At the ML-DFT-r2SCAN level, HfAl2In2Pt6 (Cm) shows an interband ε_2 at 0.5 eV of 56.

At the ML-r2SCAN+U level, Sr4W2O9 (C2/c) shows a lattice vibrational free energy at 600 K of -83 meV per atom.

According to ML-DFT-r2SCAN, K2Tl2CdF6 (C2/m) has a Debye temperature from the mean phonon frequency of 297 K.

According to ML-DFT-r2SCAN, BiNiPdGe2 (P4/nmm) has a T_Debye of 246 K.